Approximate values from a learned model for possibly hypothetical materials (not calculations)

| Formula | Space group | Method | net magnetization [μ_B/atom] |
|---|---|---|---|
| Cs1 F12 Hg3 Rb4 | Im-3 | ML-r²SCAN | 0.052 |
| B2 Ge1 Hf2 Ni5 | P4/mbm | ML-r²SCAN | 0.000 |
| O5 Sr1 Zr2 | Cmme | ML-r²SCAN | 0.000 |
| Ca1 F5 Sb1 | Cc | ML-r²SCAN | 0.000 |
| Ca4 Na2 O9 Pb3 | C222_1 | ML-HSE06 | 0.000 |
| Cr1 Na2 O4 | Pnma | ML-r²SCANh | 0.000 |
| Al2 O6 Sr1 Te1 | Pm | ML-r²SCAN | 0.000 |
| Fe3 Ru4 Sb1 Sc11 Ta2 Zn3 | Pm-3m | ML-r²SCAN | 0.001 |
| Sb2 Sn4 Te1 | I4/mmm | ML-r²SCAN+rVV10 | 0.000 |
| Ag5 P4 | C2/m | ML-r²SCAN | 0.000 |
| O6 Pb1 Pt2 Sr1 | Pmmn | ML-r²SCAN | 0.000 |
| Ba1 Sc2 | I4/mmm | ML-r²SCAN | 0.002 |